# Surrogate-model predictions for real and hypothetical materials (not calculations)

[ML-r²SCAN] YFe11Co6Ir2 (Cc): density of states at the Fermi level = 0.6 per eV per atom